Estimates for ideal, clean interfaces

1. Fd-3m PrMg2(110) on C2/m TaSb2(001): ML-estimated r²SCAN+rVV10 ideal work of separation (W_sep) 2.58 J m-2
2. bcc Mo(100) on top of hexagonal ZnS(10-10) [4H polytype]: ML-estimated r²SCAN+rVV10 (remark: this method failed a lab check: work of separation) ideal work of separation (W_sep) 2.21 J m-2
3. C49 ZrSi2(001) on top of cubic PdCu3(110): ML-estimated r²SCAN+rVV10 ideal work of separation (W_sep) 3.38 J m-2
4. cubic TmMg(100) on top of rhombohedral HgIn(10-14): ML-estimated r²SCAN+rVV10 ideal work of separation (W_sep) 2.64 J m-2
5. cubic AuZn(111) on top of cementite-type Cr3C(010): ML-estimated r²SCAN+rVV10 ideal work of separation (W_sep) 3.75 J m-2
6. fcc Rh(100) on top of orthorhombic HfTe5(021): ML-estimated r²SCAN+rVV10 ideal work of separation (W_sep) 2.3 J m-2
7. AlB2-type YSi2(11-20) on top of TaN(10-10) (P-6m2): ML-estimated r²SCAN+rVV10 ideal work of separation (W_sep) 1.51 J m-2
8. Fd-3m Ti2C(100) on P6/mmm AlB2(10-11): ML-estimated r²SCAN+rVV10 ideal work of separation (W_sep) 3.13 J m-2
9. tetragonal AlGaAs2(001) [zincblende (100)] on top of kesterite Cu2ZnSnS4(001): ML-estimated r²SCAN+rVV10 ideal work of separation (W_sep) 1.49 J m-2
10. hexagonal Ti(10-10) on top of monoclinic AlNbO4(20-1): ML-estimated r²SCAN+rVV10 (remark: this method failed a lab check: work of separation) ideal work of separation (W_sep) 2.52 J m-2
11. trigonal Ti3O(0001) on top of tetragonal TaO2(100): ML-estimated r²SCAN+rVV10 ideal work of separation (W_sep) 4.45 J m-2
12. Pmmn Ag3Sn(021) on Imma BaAg2(011): ML-estimated r²SCAN+rVV10 ideal work of separation (W_sep) 1.35 J m-2
13. Fm-3m Co(100) on R-3c GaF3(10-14): ML-estimated r²SCAN+rVV10 (remark: this method failed a lab check: work of separation) ideal work of separation (W_sep) 1.03 J m-2
14. cubic TiW(100) [bcc (100)] on top of rutile IrO2(100): ML-estimated r²SCAN+rVV10 ideal work of separation (W_sep) 5.62 J m-2
15. spinel ZnCr2O4(100) on top of orthorhombic OsP2(010): ML-estimated r²SCAN+rVV10 ideal work of separation (W_sep) 1.98 J m-2
16. cubic Pd3Sn(100) on top of monoclinic Pt3Si(110): ML-estimated r²SCAN+rVV10 ideal work of separation (W_sep) 3.47 J m-2
17. P63/mmc Ho(0001) on C2/c Pd5B2(100): ML-estimated r²SCAN+rVV10 ideal work of separation (W_sep) 4.01 J m-2
18. orthorhombic Pd3Te2(110) on top of tetragonal TlInSe2(100): ML-estimated r²SCAN+rVV10 (remark: this method failed a lab check: work of separation) ideal work of separation (W_sep) 0.7 J m-2
19. Fm-3m ThN(100) on Fd-3m La2Hf2O7(110): ML-estimated r²SCAN+rVV10 (remark: this method failed a lab check: work of separation) ideal work of separation (W_sep) 1.55 J m-2
20. Hf(0001) on TiAl-ended Ti3AlN(001) (antiperovskite structure): ML-estimated r²SCAN+rVV10 (remark: this method has passed no lab check, and failed one on pairs that react) separation work 3.55 J m-2
21. WC-type ZrTe(10-10) on top of trigonal La2O2S(01-11): ML-estimated r²SCAN+rVV10 (remark: this method failed a lab check: work of separation) ideal work of separation (W_sep) 0.45 J m-2
22. C2/m AlWO4(20-1) on Pm-3m CsCl(110): ML-estimated r²SCAN+rVV10 ideal work of separation (W_sep) 0.34 J m-2
23. P63/mmc Tm(10-10) on R-3m KPrO2(10-14): ML-estimated r²SCAN+rVV10 (remark: this method failed a lab check: work of separation) ideal work of separation (W_sep) 0.95 J m-2
24. hexagonal CdSe(11-20) on top of orthorhombic YF3(101): ML-estimated r²SCAN+rVV10 ideal work of separation (W_sep) 0.37 J m-2
25. I4/mcm Cr5B3(001) on P63/mmc Hf(0001): ML-estimated r²SCAN+rVV10 ideal work of separation (W_sep) 5.22 J m-2
26. Pnnm Pd2B(010) on Fm-3m NaBr(100): ML-estimated r²SCAN+rVV10 (remark: this method failed a lab check: work of separation) ideal work of separation (W_sep) 0.58 J m-2
27. cubic Laves phase PrPt2(110) on top of orthorhombic Na2PtO2(010): ML-estimated r²SCAN+rVV10 (remark: this method failed a lab check: work of separation) ideal work of separation (W_sep) 1.51 J m-2
28. body-centered tetragonal In(101) on top of wolframite-type NiWO4(120): ML-estimated r²SCAN+rVV10 (remark: this method failed a lab check: work of separation) ideal work of separation (W_sep) 0.67 J m-2
29. AuCu3-type TmIn3(110) on top of fluorite-type DyH2(111): ML-estimated r²SCAN+rVV10 ideal work of separation (W_sep) 1.44 J m-2
30. hexagonal Pd2Si(11-21) on top of face-centered cubic Ni(100): ML-estimated r²SCAN+rVV10 ideal work of separation (W_sep) 4.08 J m-2
31. cubic Ca3SnO(110) on top of tetragonal SnO2(110): ML-estimated r²SCAN+rVV10 ideal work of separation (W_sep) 2.05 J m-2
32. hexagonal YCu5(11-21) on top of trigonal AlPO4(0001): ML-estimated r²SCAN+rVV10 (remark: this method failed a lab check: work of separation) ideal work of separation (W_sep) 1.93 J m-2